Estimates from a network trained on simulations for real and hypothetical materials.

Q: What does ML-r²SCAN give for Gd₂Sn₂O₇ (space group Cmc2₁)?
A: The estimated least direct gap with spin-orbit coupling is 3.19 eV.

Task: estimate the ML-r2SCAN+rVV10 result for SrCaCdSb₂ (space group Cmc2₁).
Answer: estimated least direct gap with spin-orbit coupling 0.66 eV

Q: What does ML-HSE06 give for Rb₃Sr₂PaTe₆ (space group C2/m)?
A: The estimated least direct gap with spin-orbit coupling is 2.09 eV.

Task: estimate the ML-r²SCAN result for Mg(OH)Br (space group Pnma).
Answer: estimated least direct gap with spin-orbit coupling 4.83 eV

Q: What does ML-r²SCAN give for La₇GdFe₈O₂₄ (space group P2₁)?
A: The estimated least direct gap with spin-orbit coupling is 1.57 eV.

Task: estimate the ML-HSE06 result for Ca₂MgUO₆ (space group Fm3̄m).
Answer: estimated least direct gap with spin-orbit coupling 3.64 eV

Task: estimate the ML-r²SCAN result for Rb₄UO₂(PO₄)₂ (space group P4₂/nmc).
Answer: estimated least direct gap with spin-orbit coupling 2.18 eV

Task: estimate the ML-HSE06 result for Ba₂Ac₂S₅ (space group Cmce).
Answer: estimated least direct gap with spin-orbit coupling 2.93 eV

Q: What does ML-r²SCAN give for NaLa4AuO8 (space group Cmmm)?
A: The estimated least direct gap with spin-orbit coupling is 2.39 eV.

Q: What does ML-GW (G₀W₀@r2SCAN) give for NaScSnO₄ (space group Pmc2₁)?
A: The estimated least direct gap with spin-orbit coupling is 5.40 eV.

Q: What does ML-HSE06 give for W₃TiTe₆Se₂ (space group P3m1)?
A: The estimated least direct gap with spin-orbit coupling is 0.45 eV.

Task: estimate the ML-HSE06 result for Sr₂Y₂SbH₃S₅Br₂ (space group Pnma).
Answer: estimated least direct gap with spin-orbit coupling 3.41 eV